Learned estimates of DFT results for possibly hypothetical materials:

We ran ML-r²SCAN with HSE06 band edges on Bi on Hf's site in Cu4HfSe4 (space group I-42m) (remark: further charges may be stable) and found that its transition level above valence band (+1/0) is 0.71 eV.

We ran ML-hybrid DFT (HSE06) on the V$_\text{Se}$ defect in KAsSe$_2$ (space group P-1, no. 2) (remark: further charges may be stable) and found that its transition level above valence band (+1/0) is 0.71 eV.

We ran ML-r²SCAN+rVV10 with HSE06 band edges on interstitial Ag in CsSeCN (space group Pnma) (remark: further charges may be stable) and found that its transition level above valence band (+1/0) is 2.87 eV.

We ran ML-r²SCAN with HSE06 band edges on the As self-interstitial (As$_{i}$) in HgAl$_2$GeAs$_6$P$_2$ (space group Pmm2, #25) (remark: further charges may be stable) and found that its transition level above valence band (+1/0) is 0.62 eV.

When the V$_\text{F}$ defect in Rb$_2$NaScF$_6$ (space group Fm-3m, no. 225) is calculated with ML-DD-RSH-CAM (remark: further charges may be stable), the transition level above valence band (+1/0) is 8.84 eV.

We ran ML-hybrid DFT (HSE06) on the Al$_\text{Zn}$ defect in Mg$_5$ZnO$_6$ (space group C2/m, no. 12) (remark: further charges may be stable) and found that its transition level above valence band (+1/0) is 5.55 eV.

We ran ML-hybrid DFT (HSE06) on the As$_\text{i}$ defect in LiAsTe$_2$ (space group R-3, no. 148) (remark: further charges may be stable) and found that its transition level above valence band (+1/0) is 0.89 eV.

We ran ML-r²SCAN+rVV10 with HSE06 band edges on the Sb$_\text{Al}$ defect in Mg$_3$AlSb$_3$ (space group Pnma, no. 62) (remark: further charges may be stable) and found that its transition level above valence band (+1/0) is 0.24 eV.

When the V$_\text{La}$ defect in La$_2$O$_3$ (space group Fdd2, no. 43) is calculated with ML-hybrid DFT (HSE06) (remark: further charges may be stable), the transition level above valence band (+1/0) is 1.01 eV.

When the Pd$_\text{O}$ defect in Ba$_3$In$_2$O$_6$ (space group I4/mmm, no. 139) is calculated with ML-hybrid DFT (HSE06) (remark: further charges may be stable), the transition level above valence band (+1/0) is 1.37 eV.

We ran ML-r²SCAN with HSE06 band edges on the Pm$_\text{Ca}$ defect in CaSm$_2$O$_5$ (space group P-3m1, no. 164) (remark: further charges may be stable; 4f levels left out) and found that its transition level above valence band (+1/0) is 4.03 eV.

When H vacancy in C16H11NOS2 (space group P-31m) is calculated with ML-r²SCAN+rVV10 with HSE06 band edges (remark: further charges may be stable), the transition level above valence band (+1/0) is 0.65 eV.

We ran ML-hybrid DFT (HSE06) on the La$_\text{Ba}$ defect in Ba$_3$MoO$_6$ (space group R-3, no. 148) (remark: further charges may be stable) and found that its transition level above valence band (+1/0) is 3.12 eV.

We ran ML-hybrid DFT (HSE06) on the Ho$_\text{Cd}$ defect in CdZnSi$_2$P$_4$ (space group I-4, no. 82) (remark: further charges may be stable; 4f levels left out) and found that its transition level above valence band (+1/0) is 1.96 eV.

When the V$_\text{Ga}$ defect in Ga(BrO$_3$)$_3$ (space group P6$_3$, no. 173) is calculated with ML-r²SCAN with HSE06 band edges (remark: further charges may be stable), the transition level above valence band (+1/0) is 1.99 eV.

When the S$_\text{O}$ defect in Li$_3$SbO$_4$ (space group Pmn2$_1$, no. 31) is calculated with ML-r²SCAN with HSE06 band edges (remark: further charges may be stable), the transition level above valence band (+1/0) is 1.22 eV.

When the Li$_\text{Dy}$ defect in Li$_3$DyP$_2$ (space group P3, no. 143) is calculated with ML-r²SCAN with HSE06 band edges (remark: further charges may be stable; 4f levels left out), the transition level above valence band (+1/0) is 0.01 eV.

We ran ML-r²SCAN+rVV10 with HSE06 band edges on the V$_\text{O}$ defect in PrOBr (space group P4/nmm, no. 129) (remark: further charges may be stable; 4f levels left out) and found that its transition level above valence band (+1/0) is 3.68 eV.

When the Te$_\text{O}$ defect in MgSeO$_3$ (space group Pnma, no. 62) is calculated with ML-r²SCAN with HSE06 band edges (remark: further charges may be stable), the transition level above valence band (+1/0) is 2.03 eV.

We ran ML-hybrid DFT (HSE06) on interstitial H in MgZn3O4 (space group Cm) (remark: further charges may be stable) and found that its transition level above valence band (+1/0) is 3.05 eV.

We ran ML-hybrid DFT (HSE06) on the Mo$_\text{Mg}$ defect in MgSe (space group Fm-3m, no. 225) (remark: further charges may be stable) and found that its transition level above valence band (+1/0) is 1.21 eV.

When the Sn$_\text{In}$ defect in In$_4$GeS$_4$ (space group Pa-3, no. 205) is calculated with ML-DD-RSH-CAM (remark: further charges may be stable), the transition level above valence band (+1/0) is 2.02 eV.

We ran ML-hybrid DFT (HSE06) on the Sc$_\text{Mg}$ defect in Mg$_3$N$_2$ (space group Ia-3, no. 206) (remark: further charges may be stable) and found that its transition level above valence band (+1/0) is 2.71 eV.

When the Cl$_\text{O}$ defect in BiSbO$_4$ (space group Cmcm, no. 63) is calculated with ML-DD-RSH-CAM (remark: further charges may be stable), the transition level above valence band (+1/0) is 4.01 eV.

When Pm on Zn's site in KZn2(BO3)Cl2 (space group R32) is calculated with ML-DD-RSH-CAM (remark: further charges may be stable; 4f levels left out), the transition level above valence band (+1/0) is 7.18 eV.

We ran ML-hybrid DFT (HSE06) on O vacancy in C7H11NO7 (space group P21) (remark: further charges may be stable) and found that its transition level above valence band (+1/0) is 1.33 eV.

We ran ML-DD-RSH-CAM on the Sn$_\text{i}$ defect in Sn$_3$N$_4$ (space group P31c, no. 159) (remark: further charges may be stable) and found that its transition level above valence band (+1/0) is 2.09 eV.

We ran ML-hybrid DFT (HSE06) on the S$_\text{P}$ defect in CsNa$_2$P$_{11}$ (space group R32, no. 155) (remark: further charges may be stable) and found that its transition level above valence band (+1/0) is 1.34 eV.

When the H$_\text{i}$ defect in Mg$_2$Ti$_3$O$_8$ (space group P6$_3$mc, no. 186) is calculated with ML-r²SCAN with HSE06 band edges (remark: further charges may be stable), the transition level above valence band (+1/0) is 3.74 eV.

When the Ga$_\text{N}$ defect in GaN (space group P6$_3$mc, no. 186) is calculated with ML-r²SCAN with HSE06 band edges (remark: further charges may be stable), the transition level above valence band (+1/0) is 2.05 eV.

We ran ML-hybrid DFT (HSE06) on the Cu$_\text{Mg}$ defect in Cu$_2$Mg$_{11}$S$_{12}$ (space group P1, no. 1) (remark: further charges may be stable) and found that its transition level above valence band (+1/0) is 0.08 eV.

When the Y$_\text{Ag}$ defect in YAgOSe (space group P4/nmm, no. 129) is calculated with ML-hybrid DFT (HSE06) (remark: further charges may be stable), the transition level above valence band (+1/0) is 1.67 eV.